# Estimates from a network trained on simulations (not simulated directly)

C$_{15}$H$_{8}$ClNO$_{2}$ [P$\bar{1}$, No. 2]
functional: ML-HSE06+D3
estimated band gap: 2.92 eV

Mg$_{7}$HgZn$_{4}$O$_{12}$ [P3m1, No. 156]
functional: ML-DD-r2SCANH with spin-orbit coupling
estimated band gap: 3.30 eV

ordered BTe$_{0.5}$S$_{2.5}$Mo$_{0.5}$W$_{0.5}$ [P6$_{3}$mc, No. 186]
functional: ML-G0W0 with spin-orbit coupling
estimated band gap: 1.35 eV

Nd$_{4}$In$_{2}$O$_{9}$ [P2$_{1}$/c, No. 14]
functional: ML-G0W0 with spin-orbit coupling
remark: 4f levels left out
estimated band gap: 4.45 eV

IrIF$_{2}$ [Pm, No. 6]
functional: ML-HSE06 hybrid DFT
estimated band gap: 2.11 eV

Bi2O2(C2O4) [I-42m]
functional: ML-HSE06 hybrid DFT
estimated band gap: 3.60 eV

BaZnIrO$_{5}$ [C2/c, No. 15]
functional: ML-HSE06 hybrid DFT
estimated band gap: 1.49 eV

Ca$_{7}$Mg$_{4}$VO$_{12}$ [P3m1, No. 156]
functional: ML-PBE0
estimated band gap: 3.78 eV

Hf$_{5}$N$_{2}$ [R$\bar{3}$m, No. 166]
functional: ML-HSE06 hybrid DFT
estimated band gap: 0.00 eV

LiC$_{2}$N$_{3}$ [Cmc2$_{1}$, No. 36]
functional: an ML model of an optimally tuned hybrid with spin-orbit coupling
estimated band gap: 7.17 eV

Ca2F5 [Cc]
functional: ML-HSE06 hybrid DFT
estimated band gap: 3.92 eV

Sc3InN4 [Cmmm]
functional: ML-HSE06 hybrid DFT
estimated band gap: 1.73 eV

Ga$_{7}$Sn$_{8}$CrF$_{40}$ [P$\bar{1}$, No. 2]
functional: ML-HSE06 hybrid DFT
estimated band gap: 3.94 eV

Gd$_{12}$Co$_{12}$O$_{35}$ [P6$_{3}$/mmc, No. 194]
functional: ML-HSE06 hybrid DFT
estimated band gap: 2.20 eV

La(H$_{2}$PO$_{2}$)$_{3}$·H$_{2}$O [P$\bar{1}$, No. 2]
functional: ML-HSE06+D3
estimated band gap: 7.36 eV

TlDyTe$_{2}$ [R$\bar{3}$m, No. 166]
functional: ML-HSE06 hybrid DFT
remark: 4f levels left out
estimated band gap: 0.98 eV

Pr$_{7}$BiO$_{8}$I$_{8}$ [P3m1, No. 156]
functional: ML-HSE06 hybrid DFT
remark: 4f levels left out
estimated band gap: 3.74 eV

Cs2KMgZnBr7 [R-3m]
functional: ML-HSE06 hybrid DFT
estimated band gap: 4.17 eV

KYHg$_{2}$S$_{4}$ [P$\bar{3}$m1, No. 164]
functional: ML-HSE06 hybrid DFT
estimated band gap: 2.51 eV

Ca$_{2}$NiV$_{2}$S$_{8}$ [C2/c, No. 15]
functional: ML-HSE06 hybrid DFT
estimated band gap: 1.92 eV

CuNbGeSiAs$_{2}$P$_{2}$ [P1, No. 1]
functional: ML-HSE06 hybrid DFT
estimated band gap: 0.08 eV

Sm$_{3}$Gd$_{2}$Tl$_{5}$Mo$_{10}$O$_{40}$ [Pbcn, No. 60]
functional: ML-DD-RSH-CAM with spin-orbit coupling
remark: 4f levels left out
estimated band gap: 5.60 eV

SrZnOS [P3m1, No. 156]
functional: ML-evGW0
estimated band gap: 4.43 eV

Eu$_{3}$Th$_{5}$Cr$_{5}$Ni$_{2}$O$_{30}$ [P$\bar{1}$, No. 2]
functional: ML-HSE06 hybrid DFT
estimated band gap: 0.32 eV

Cu$_{2}$MnSnO$_{4}$ [P2/m, No. 10]
functional: ML-HSE06 hybrid DFT
estimated band gap: 1.61 eV

YB$_{3}$O$_{6}$ [R3, No. 146]
functional: ML-HSE06 hybrid DFT
estimated band gap: 7.22 eV

In$_{16}$H$_{22}$O$_{14}$P$_{4}$Pr$_{2}$ [P$\bar{1}$, No. 2]
functional: ML-HSE06 hybrid DFT
remark: 4f levels left out
estimated band gap: 1.96 eV

MgFeV$_{2}$O$_{8}$ [P$\bar{1}$, No. 2]
functional: ML-HSE06 hybrid DFT
estimated band gap: 2.11 eV

Na$_{3}$OsN$_{3}$ [Cmcm, No. 63]
functional: ML-HSE06 hybrid DFT
estimated band gap: 3.11 eV

Ba$_{6}$SnO$_{8}$ [F$\bar{4}$3m, No. 216]
functional: ML-HSE06 hybrid DFT
estimated band gap: 3.04 eV

SrInGeB$_{5}$H$_{12}$ [P$\bar{1}$, No. 2]
functional: ML-DD-RSH-CAM with spin-orbit coupling
estimated band gap: 5.14 eV

In2CuAgSe3 [R-3m]
functional: ML-HSE06 hybrid DFT
estimated band gap: 0.00 eV